Estimated by a model fitted to DFT

compound & method & remark & interfacial work of separation [J m-2] \\
\hline
orthorhombic SiS2(010) on top of tetragonal Cu2ZnSnS4(001) & ML-predicted r2SCAN+rVV10 & - & 0.4 \\
Pt(001)–Y-terminated YB2(0001) interface & ML-predicted r2SCAN+rVV10 & this method has passed no lab check, and failed one on pairs that react & 5.26 \\
SiO2(101) [P41212] on top of orthorhombic PbO(100) & ML-predicted r2SCAN+rVV10 & - & 0.88 \\
R-3m Bi(0001) on Fm-3m NaF(100) & ML-predicted r2SCAN+rVV10 & this method failed a lab check: work of separation & 0.21 \\
cubic CdF2(111) on top of orthorhombic Bi2O2S(110) & ML-predicted r2SCAN+rVV10 & - & 0.44 \\
orthorhombic AgCuS(010) on top of rhombohedral TlBiS2(01-12) & ML-predicted r2SCAN+rVV10 & - & 0.65 \\
hexagonal Ru2B3(10-10) on top of cubic SrMg(110) & ML-predicted r2SCAN+rVV10 & - & 2.64 \\
orthorhombic CaCl2(010) on top of monoclinic Al2Ge2O7(11-1) & ML-predicted r2SCAN+rVV10 & - & 0.57 \\
tetragonal TiGa3(001) on top of cubic La2Hf2O7(110) & ML-predicted r2SCAN+rVV10 & this method failed a lab check: work of separation & 1.28 \\
P-6m2 MoP(10-11) on Fm-3m YP(100) & ML-predicted r2SCAN+rVV10 & - & 1.82 \\
cubic LaSb(100) on top of cubic HoTl(100) & ML-predicted r2SCAN+rVV10 & - & 1.58 \\
tetragonal Th2N2Te(102) on top of cubic CaS(100) & ML-predicted r2SCAN+rVV10 & - & 0.84 \\
SiC(100) [F-43m] on top of orthorhombic Ba2ZnAs2(010) & ML-predicted r2SCAN+rVV10 & - & 1.98 \\
Ce(001)–anatase-structured TiO2(101) interface & ML-predicted r2SCAN+rVV10 & this method failed a lab check: a work of adhesion's change between two substrates & 2.36 \\
cubic ThTe(110) on top of hexagonal TaSi2(10-10) & ML-predicted r2SCAN+rVV10 & - & 2.55 \\
tetragonal TiAl(110) on top of tetragonal Ta2B(001) & ML-predicted r2SCAN+rVV10 & - & 4.52 \\
Im-3m Mo(110) on R-3m CdCN2(01-12) & ML-predicted r2SCAN+rVV10 & this method failed a lab check: work of separation & 1.97 \\
cubic Cs2PtCl6(111) on top of rhombohedral Sr2NI(0001) & ML-predicted r2SCAN+rVV10 & - & 0.14 \\
hexagonal Mg(0001) on top of cubic Y2C3(100) & ML-predicted r2SCAN+rVV10 & - & 1.3 \\
cubic SmRh(100) on top of cubic Al(111) & ML-predicted r2SCAN+rVV10 & - & 4.19 \\
cubic Rh(100) on top of cubic Ti3AlC(111) & ML-predicted r2SCAN+rVV10 & - & 6.07 \\
hexagonal La10Si8O3(10-10) on top of cubic NdPt2(111) & ML-predicted r2SCAN+rVV10 & - & 2.69 \\
tetragonal NbRu(101) on top of tetragonal Ni3P(110) & ML-predicted r2SCAN+rVV10 & - & 3.91 \\
cubic Al(110) on top of tetragonal Ta2B(101) & ML-predicted r2SCAN+rVV10 & - & 3.99 \\
orthorhombic Ti6Ge5(010) on top of cubic Na3OCl(110) & ML-predicted r2SCAN+rVV10 & this method failed a lab check: work of separation & 1.8 \\
orthorhombic HfSi2(001) on top of orthorhombic Ni2Si(001) & ML-predicted r2SCAN+rVV10 & - & 3.83 \\
orthorhombic K2SO4(100) on top of cubic Mg2GeO4(111) & ML-predicted r2SCAN+rVV10 & - & 1.38 \\
cubic NbRuSb(100) on top of cubic BaZrO3(100) & ML-predicted r2SCAN+rVV10 & - & 1.41 \\
tetragonal Pd4S(100) on top of cubic HfMo2(110) & ML-predicted r2SCAN+rVV10 & - & 5 \\
cubic LaRh2(111) on top of cubic CoSi(111) & ML-predicted r2SCAN+rVV10 & - & 3.47 \\
cubic Ra(110) on top of orthorhombic Cu3Al(001) & ML-predicted r2SCAN+rVV10 & - & 1.93 \\
P42/mnm IrO2(110) on Fm-3m Ag(100) & ML-predicted r2SCAN+rVV10 & - & 1.79 \\